* KCeON (space group R3m): ML-hybrid DFT (HSE06) predicted band gap 3.02 eV
* orthorhombic CaTl3HIBr4F (space group Ima2, No. 46): ML-hybrid DFT (HSE06) predicted band gap 3.56 eV
* cubic K3OCl (space group Pm-3m, No. 221): ML-hybrid DFT (HSE06) predicted band gap 2.30 eV
* LiTc2O4 (space group Pbcn): ML-hybrid DFT (HSE06) predicted band gap 1.69 eV
* triclinic Al3GaGe6Sb6Te21 (space group P-1, No. 2): ML-DD-RSH-CAM with spin-orbit coupling predicted band gap 0.78 eV
* orthorhombic MnPdO4 (space group P21212, No. 18): ML-hybrid DFT (HSE06) predicted band gap 1.49 eV
* triclinic C24H24O2S6 (space group P-1, No. 2): ML-hybrid DFT (HSE06) predicted band gap 2.62 eV
* Nb16In7SnRh16 (space group P4/mbm): ML-hybrid DFT (HSE06) predicted band gap 0.00 eV